an ML model of a dielectric-dependent hybrid+SOC gives the β-AlxIn1−xGaO3 (x = 0.75)–β-Al0.25In0.5Ga1.25O3 heterointerface, coherently strained to (001)-oriented β-Ga2O3 (remark: this method failed a lab check) an E_v(β-Al0.75In0.25GaO3) - E_v(β-Al0.25In0.5Ga1.25O3) of -0.2 eV.